Ga2Si2Ge7O21 (space group P32), (20-21) surface, from the bulk band edges by ML-DFT (r2SCAN) → EA 4.73 eV
cadmium silicon diphosphide (CdSiP₂) (space group I4̄2d), (001) surface, from the bulk band edges by ML-hybrid DFT (HSE06) → EA 4.15 eV